Surrogate-model predictions

1. P21/m TaS3(10-2) on I4/mmm In(101): ML-r²SCAN+rVV10 interfacial work of separation 0.37 J/m2
2. Fd-3m HfMo2(100) on I-4m2 KGa3(112): ML-r²SCAN+rVV10 (remark: this method failed a lab check: work of separation) interfacial work of separation 2.81 J/m2
3. YI₃(0001) [R3̄]/MoS₂(0001) [R3m] interface: ML-r²SCAN+rVV10 interfacial work of separation 0.24 J/m2
4. Pm-3m HoRh(100) on I4/m Hf5Te4(110): ML-r²SCAN+rVV10 interfacial work of separation 2.38 J/m2
5. Cu₂SnTe₃(121) [Imm2]/TaRu(101) [P4/mmm] interface: ML-r²SCAN+rVV10 interfacial work of separation 2.48 J/m2
6. TlInTe₂(110) [I4/mcm]/AgInS₂(110) [I4̄2d] interface: ML-r²SCAN+rVV10 interfacial work of separation 0.86 J/m2
7. TiC(100) [Fm3̄m]/Ac(111) [Fm3̄m] interface: ML-r²SCAN+rVV10 interfacial work of separation 2.14 J/m2
8. Ta₂Si(101) [I4/mcm]/HoN(100) [Fm3̄m] interface: ML-r²SCAN+rVV10 (remark: this method failed a lab check: work of separation) interfacial work of separation 2.6 J/m2
9. NbRu(101) [P4/mmm]/Ho₂O₂Se(0001) [P3̄m1] interface: ML-r²SCAN+rVV10 (remark: this method failed a lab check: work of separation) interfacial work of separation 2.16 J/m2
10. P63/mmc Na3Sb(10-10) on Pnma GdGaO3(110): ML-r²SCAN+rVV10 interfacial work of separation 0.99 J/m2
11. R-3m HgIn(01-12) on Im-3m Ta(110): ML-r²SCAN+rVV10 interfacial work of separation 2.65 J/m2
12. film of Zr(0001) on TiC(110) (rock salt type): ML-r²SCAN+rVV10 (remark: this method has passed no lab check, and failed one on pairs that react) interfacial work of separation 4.97 J/m2
13. film of TiN(001) on Co-terminated CoSi(111) (FeSi type): ML-r²SCAN+rVV10 (remark: this method has passed no lab check, and failed one on pairs that react) interfacial work of separation 1.91 J/m2
14. IrO₂(110) [P4₂/mnm]/Ti₃AlC(100) [Pm3̄m] interface: ML-r²SCAN+rVV10 interfacial work of separation 4.79 J/m2
15. P42/mnm RuO2(110) on Cmcm SnSe(111): ML-r²SCAN+rVV10 (remark: this method failed a lab check: work of separation) interfacial work of separation 1.29 J/m2
16. P213 FeSi(100) on I4/m Ba2CaWO6(110): ML-r²SCAN+rVV10 interfacial work of separation 2.16 J/m2